Estimates for ideal, clean interfaces

compound, method, work of separation [J/m²]
orthorhombic Sr3GeO(100) with an orthorhombic GaO2H(100) overlayer, ML-r2SCAN+rVV10, 0.94